Al0.125Ga0.875P/In0.5Al0.5P on GaAs(001)
functional: ML-HSE06 + spin-orbit coupling
remark: this method failed a lab check
conduction band discontinuity ΔEc (positive if higher in the second layer): 0.1 eV

HgCdTe (Hg fraction 0.5)/HgCdTe (Hg fraction 0.625) heterojunction on a (001) CdTe substrate
functional: ML-HSE06 + spin-orbit coupling
remark: this method failed a lab check
conduction band discontinuity ΔEc (positive if higher in the second layer): -0.2 eV

SiGe (Ge fraction 0.84375)/SnGe (Ge fraction 0.25) heterojunction on a (001) Ge₀.₈₇₅Sn₀.₁₂₅ substrate
functional: ML-HSE06 + spin-orbit coupling
remark: this method failed a lab check
conduction band discontinuity ΔEc (positive if higher in the second layer): 0.0 eV

indium arsenide/AlAsSb (Sb fraction 0.5625) heterojunction on a (001) GaAs substrate
functional: ML-HSE06 + spin-orbit coupling
remark: this method failed a lab check
conduction band discontinuity ΔEc (positive if higher in the second layer): 0.7 eV

InGaAs (In fraction 0.5)/gallium arsenide heterojunction on a (001) InP substrate
functional: ML-HSE06 + spin-orbit coupling
remark: this method failed a lab check
conduction band discontinuity ΔEc (positive if higher in the second layer): 0.2 eV

AlAs0.9375P0.0625/Al0.125Ga0.875As on GaAs(001)
functional: ML-HSE06 + spin-orbit coupling
remark: this method failed a lab check
conduction band discontinuity ΔEc (positive if higher in the second layer): 0.0 eV

Si/Si0.78125Ge0.21875 on Si0.8125Ge0.1875(110)
functional: ML-HSE06 + spin-orbit coupling
remark: this method failed a lab check
conduction band discontinuity ΔEc (positive if higher in the second layer): 0.1 eV

InAlN (In fraction 0.375)/MgZnO (Mg fraction 0.1875) heterojunction on a (101̄0) Al₀.₁₈₇₅Ga₀.₈₁₂₅N substrate
functional: ML-HSE06 + spin-orbit coupling
remark: this method failed a lab check
conduction band discontinuity ΔEc (positive if higher in the second layer): 0.3 eV

InAlP (In fraction 0.8125)/GaAsSb (Sb fraction 0.125) heterojunction on a (001) InP substrate
functional: ML-HSE06 + spin-orbit coupling
remark: this method failed a lab check
conduction band discontinuity ΔEc (positive if higher in the second layer): -0.4 eV

germanium/InAlP (In fraction 0.6875) heterojunction on a (001) Si₀.₆₂₅Ge₀.₃₇₅ substrate
functional: ML-HSE06 + spin-orbit coupling
remark: this method failed a lab check
conduction band discontinuity ΔEc (positive if higher in the second layer): 0.1 eV

InAlP (In fraction 0.25)/AlAs₀.₅P₀.₁₈₇₅Sb₀.₃₁₂₅ heterojunction on a (001) GaAs substrate
functional: ML-HSE06 + spin-orbit coupling
remark: this method failed a lab check
conduction band discontinuity ΔEc (positive if higher in the second layer): 0.1 eV

InAlP (In fraction 0.0625)/AlAsP (P fraction 0.5625) heterojunction on a (001) In₀.₀₆₂₅Al₀.₉₃₇₅P substrate
functional: ML-HSE06 + spin-orbit coupling
remark: this method failed a lab check
conduction band discontinuity ΔEc (positive if higher in the second layer): 0.0 eV

gallium antimonide/InAlAs (In fraction 0.875) heterojunction on a (001) InP substrate
functional: ML-HSE06 + spin-orbit coupling
remark: this method failed a lab check
conduction band discontinuity ΔEc (positive if higher in the second layer): -0.9 eV

Al₀.₀₆₂₅Ga₀.₉₃₇₅As₀.₅Sb₀.₅/indium arsenide heterojunction on a (001) GaSb substrate
functional: ML-HSE06 + spin-orbit coupling
remark: this method failed a lab check
conduction band discontinuity ΔEc (positive if higher in the second layer): -0.5 eV

gallium arsenide/Al₀.₀₆₂₅Ga₀.₉₃₇₅As₀.₁₈₇₅P₀.₈₁₂₅ heterojunction on a (001) GaAs substrate
functional: ML-HSE06 + spin-orbit coupling
remark: this method failed a lab check
conduction band discontinuity ΔEc (positive if higher in the second layer): 0.1 eV

AlAsP (P fraction 0.3125)/GaAsP (P fraction 0.1875) heterojunction on a (001) InP substrate
functional: ML-HSE06 + spin-orbit coupling
remark: this method failed a lab check
conduction band discontinuity ΔEc (positive if higher in the second layer): -0.1 eV

SiGe (Ge fraction 0.5625)/Si₀.₆₈₇₅Ge₀.₁₈₇₅Sn₀.₁₂₅ heterojunction on a (001) Si₀.₇₅Ge₀.₂₅ substrate
functional: ML-HSE06 + spin-orbit coupling
remark: this method failed a lab check
conduction band discontinuity ΔEc (positive if higher in the second layer): -0.2 eV

In₀.₂₅Ga₀.₇₅P₀.₃₇₅Sb₀.₆₂₅/SiGe (Ge fraction 0.9375) heterojunction on a (110) InAs substrate
functional: ML-HSE06 + spin-orbit coupling
remark: this method failed a lab check
conduction band discontinuity ΔEc (positive if higher in the second layer): -0.6 eV

InAlAs (In fraction 0.8125)/Al₀.₅Ga₀.₅As₀.₉₃₇₅P₀.₀₆₂₅ heterojunction on a (001) GaAs substrate
functional: ML-HSE06 + spin-orbit coupling
remark: this method failed a lab check
conduction band discontinuity ΔEc (positive if higher in the second layer): 0.7 eV

InGaAs (In fraction 0.9375)/gallium phosphide heterojunction on a (001) InAs substrate
functional: ML-HSE06 + spin-orbit coupling
remark: this method failed a lab check
conduction band discontinuity ΔEc (positive if higher in the second layer): 0.4 eV

zinc selenide/SiGe (Ge fraction 0.875) heterojunction on a (001) GaAs substrate
functional: ML-HSE06 + spin-orbit coupling
remark: this method failed a lab check
conduction band discontinuity ΔEc (positive if higher in the second layer): 0.0 eV

InGaP (In fraction 0.6875)/HgZnSe (Hg fraction 0.5) heterojunction on a (110) InP substrate
functional: ML-HSE06 + spin-orbit coupling
remark: this method failed a lab check
conduction band discontinuity ΔEc (positive if higher in the second layer): -0.5 eV

AlAsSb (Sb fraction 0.875)/In₀.₂₅Al₀.₇₅As₀.₆₂₅Sb₀.₃₇₅ heterojunction on a (110) InP substrate
functional: ML-HSE06 + spin-orbit coupling
remark: this method failed a lab check
conduction band discontinuity ΔEc (positive if higher in the second layer): 0.2 eV

GaAsSb (Sb fraction 0.125)/In₀.₃₁₂₅Ga₀.₆₈₇₅As₀.₉₃₇₅P₀.₀₆₂₅ heterojunction on a (001) In₀.₆Ga₀.₄As substrate
functional: ML-HSE06 + spin-orbit coupling
remark: this method failed a lab check
conduction band discontinuity ΔEc (positive if higher in the second layer): -0.1 eV

Zn0.1875Cd0.8125Se/Cd0.5Mg0.5S0.5Se0.5 on InP(001)
functional: ML-HSE06 + spin-orbit coupling
remark: this method failed a lab check
conduction band discontinuity ΔEc (positive if higher in the second layer): 0.5 eV

InGaP (In fraction 0.9375)/InAlAs (In fraction 0.875) heterojunction on a (110) InAs₀.₄₃₇₅P₀.₅₆₂₅ substrate
functional: ML-HSE06 + spin-orbit coupling
remark: this method failed a lab check
conduction band discontinuity ΔEc (positive if higher in the second layer): -0.1 eV

InGaAs (In fraction 0.375)/Al₀.₁₈₇₅Ga₀.₈₁₂₅P₀.₅Sb₀.₅ heterojunction on a (001) GaAs substrate
functional: ML-HSE06 + spin-orbit coupling
remark: this method failed a lab check
conduction band discontinuity ΔEc (positive if higher in the second layer): 0.6 eV

MgCdSe (Mg fraction 0.5)/GaAs₀.₆₂₅P₀.₁₂₅Sb₀.₂₅ heterojunction on a (001) InP substrate
functional: ML-HSE06 + spin-orbit coupling
remark: this method failed a lab check
conduction band discontinuity ΔEc (positive if higher in the second layer): -0.1 eV

InGaP (In fraction 0.5)/In₀.₁₂₅Al₀.₁₈₇₅Ga₀.₆₈₇₅As heterojunction on a (110) GaAs substrate
functional: ML-HSE06 + spin-orbit coupling
remark: this method failed a lab check
conduction band discontinuity ΔEc (positive if higher in the second layer): -0.1 eV

AlGaAs (Al fraction 0.25)/In₀.₁₂₅Al₀.₃₇₅Ga₀.₅As₀.₇₅Sb₀.₂₅ heterojunction on a (001) Al₀.₄₃₇₅Ga₀.₅₆₂₅As substrate
functional: ML-HSE06 + spin-orbit coupling
remark: this method failed a lab check
conduction band discontinuity ΔEc (positive if higher in the second layer): 0.1 eV

AlAs0.5Sb0.5/In0.5625Al0.4375As on InP(001)
functional: ML-HSE06 + spin-orbit coupling
remark: this method failed a lab check
conduction band discontinuity ΔEc (positive if higher in the second layer): -0.5 eV

Hg0.25Zn0.6875Cd0.0625S0.5Se0.5/AlAs0.875Sb0.125 on InAs(001)
functional: ML-HSE06 + spin-orbit coupling
remark: this method failed a lab check
conduction band discontinuity ΔEc (positive if higher in the second layer): 0.6 eV